All results below come from a machine-learned surrogate that estimates what the named method would give; none is a calculation or measurement. Some random noise has been added.

The relaxed work of separation (cost per unit area of detaching the film, with the impurity on the more favourable face) that surrogate r2SCAN+rVV10 assigns to the titanium aluminide (101)/hafnium oxide (-111) (baddeleyite structure) stack with N at 13.7 atoms per nm² between the layers (remark: this method failed a lab check: a work of adhesion's change between two substrates) is 1.64 J/m2.
With exchange and correlation described by surrogate r2SCAN, the segregation energy (negative when the best interface site is more stable than a site inside the semiconductor) for one Zn atom in place of a host Si atom located at the silicon(001)/amorphous lanthanum oxide boundary (remark: an idealized interface; a learned potential made the glass) is about -0.4 eV.
At the surrogate r2SCAN level, the impurity-modified work of separation for the osmium(0001)/gallium oxide (100) (β-gallia structure) interface after the addition of 9.5e14 atoms/cm² of N (remark: not checked against measurements) is 0.08 J/m2.
For a substitutional S impurity at the Si site paired with a substitutional O impurity at the Ge site in zinc-blende SiGe (modeled as an ordered alloy), the surrogate HSE06 association energy for neutral pair from neutral constituents (> 0 is attractive) is 2.3 eV.
What does surrogate HSE06 give for the capture energy (drop in energy on adding one neutral interstitial to the neutral cluster) of a cluster of three Si substituted next to a vacancy in Ge with a single Ta interstitial attached? about 3.7 eV.
Next is one Ga atom in place of a host Si atom at the SiGe(001) face beneath a layer of tungsten (bcc) (remark: an idealized interface), where surrogate r2SCAN puts the energy of segregation (dopant at the optimal interface site minus dopant in the semiconductor) at about -0.06 eV.
For Ag on Hf's site next to Ba on Si's site in HfSiO4 (I41/amd), the surrogate HSE06 binding energy (positive if they attract) (between neutral defects) is about 0.70 eV.
In surrogate r2SCAN, the bulk-to-interface segregation energy associated with interstitial C where V3Ge (relaxed from COD 1538974) meets silicon(001) (remark: an idealized interface) is about -1.15 eV.
For the interfacial work of separation of antimony(0001) in contact with ruthenium diboride (110) (ruthenium diboride type) across an interface containing 3.8 atoms of S per square nanometre (remark: not checked against measurements), surrogate r2SCAN yields 0.1 J/m2.
Within surrogate r2SCAN, the interface segregation energy (referenced to the dopant inside the semiconductor, negative if the best interface site attracts it) for HfW2 on silicon(110) with interstitial Nb at the interface (remark: an idealized interface) comes to -2.63 eV.
For a complex of Br on a lattice site and Ba on a lattice site in α-germanium, surrogate HSE06 gives the E$_b$ (neutral defects, isolated defects minus complex) as 3.21 eV.
Q: What is the surrogate HSE06 binding energy (positive if they attract) (between neutral defects) for a pair made of a Hf-on-Ti substitution and a N-on-O substitution (Hf(Ti)–N(O)) in rutile O2Ti (P4_2/mnm)? A: 0.1 eV.
The surrogate HSE06 interstitial-to-cluster binding energy for the Fe_i defect trapped by a vacant site bordered by three Mg in substitutional positions in Si (silicon) (remark: all defects neutral) is 3.04 eV.
The surrogate r2SCAN number for the segregation energy per dopant atom of one Te atom in place of a host Ge atom placed at the Mo8P5-on-germanium(001) interface (remark: an idealized interface) is -2.22 eV.
[surrogate r2SCAN] The segregation energy per atom (most stable interface position minus a position inside the semiconductor) for an interface between rhodium silicide and silicon(001) containing the Ru interstitial (remark: an idealized interface) is about -3.60 eV.
When the chromium–cobalt complex (Cr<sub>Si</sub>–Co<sub>i</sub>) in elemental silicon-I is treated with surrogate HSE06, the association energy (positive means attraction) for neutral pair from neutral constituents is 1.9 eV.
For a Pt interstitial adjacent to a Hf interstitial (Ptᵢ–Hfᵢ) in α-Ge, the surrogate HSE06 Eb (energy released on pairing) for neutral pair from neutral constituents is about 1.08 eV.
